Surrogate-model predictions

Q: What does ML-predicted r2SCAN+rVV10 give for R-3m Sb2Te2Se(0001) on I41/amd CaCrO4(100)?
A: The work of separation per unit area is 0.31 J/m2.

Task: estimate the ML-predicted r2SCAN+rVV10 result for Fm-3m RbF(100) on R-3m RbLuSe2(11-20).
Answer: work of separation per unit area 0.47 J/m2

Q: What does ML-predicted r2SCAN+rVV10 give for Pmmn CrSBr(001) on I4/mmm CsAuCl3(001)?
A: The work of separation per unit area is 0.15 J/m2.

Q: What does ML-predicted r2SCAN+rVV10 give for tetragonal CdAs2(110) on top of hexagonal InN(10-10)?
A: The work of separation per unit area is 1.14 J/m2.

Q: What does ML-predicted r2SCAN+rVV10 give for cubic TaN(100) on top of TiSi2(010) [Cmcm]?
A: The work of separation per unit area is 2.88 J/m2.

Q: What does ML-predicted r2SCAN+rVV10 give for P42/mnm NiF2(110) on P21/m ZrS3(001)?
A: The work of separation per unit area is 0.24 J/m2.

Task: estimate the ML-predicted r2SCAN+rVV10 result for Pm-3m YZn(110) on Fm-3m RbI(100) (remark: this method failed a lab check: work of separation).
Answer: work of separation per unit area 0.53 J/m2

Q: What does ML-predicted r2SCAN+rVV10 give for cubic PrB6(111) on top of rhombohedral Bi(0001)?
A: The work of separation per unit area is 0.5 J/m2.

Task: estimate the ML-predicted r2SCAN+rVV10 result for orthorhombic Ta5B6(010) on top of orthorhombic Ag2GeS3(110) (remark: this method failed a lab check: work of separation).
Answer: work of separation per unit area 3.08 J/m2

Task: estimate the ML-predicted r2SCAN+rVV10 result for TiSi2(010) [Cmcm] on top of cubic Ni3Ge(110).
Answer: work of separation per unit area 5.1 J/m2

Q: What does ML-predicted r2SCAN+rVV10 give for rhombohedral PtCoO2(0001) on top of tetragonal Ta3B2(110)?
A: The work of separation per unit area is 7.04 J/m2.

Q: What does ML-predicted r2SCAN+rVV10 give for hexagonal Nb2GaC(0001) on top of cubic NdHg(111)?
A: The work of separation per unit area is 3.03 J/m2.

Task: estimate the ML-predicted r2SCAN+rVV10 result for Fd-3m ZrW2(110) on F-43m InSb(110) (remark: this method failed a lab check: work of separation).
Answer: work of separation per unit area 2.76 J/m2

Task: estimate the ML-predicted r2SCAN+rVV10 result for orthorhombic Pt2Ge3(001) on top of hexagonal YSF(0001) (remark: this method failed a lab check: work of separation).
Answer: work of separation per unit area 0.58 J/m2

Task: estimate the ML-predicted r2SCAN+rVV10 result for cubic CoSi(100) on top of tetragonal V5Si3(110).
Answer: work of separation per unit area 3.97 J/m2

Task: estimate the ML-predicted r2SCAN+rVV10 result for Fm-3m Ni(100) on P21/c TaON(100) (remark: this method failed a lab check: work of separation).
Answer: work of separation per unit area 1.69 J/m2